Ni₄Pb (space group #87)
functional: ML-r²SCAN
K0: 151 GPa

Cu₃Mn₄Sb (space group #166)
functional: ML-r²SCAN
K0: 97 GPa